Properties predicted by machine learning for materials that may not exist (not calculations):

According to ML-r2SCAN+rVV10, 56.1HfO2-16.5Nb2O5-15.1Al2O3-12.2Ta2O5 glass (mol%) (remark: a learned potential made the glass) has a Young's modulus of 117 GPa. At the ML-r2SCAN+rVV10 level, 48.3HfO2-39.3ZrO2-6.7Al2O3-5.6Ta2O5 glass (mol%) (remark: a learned potential made the glass) shows a Young's modulus of 140 GPa.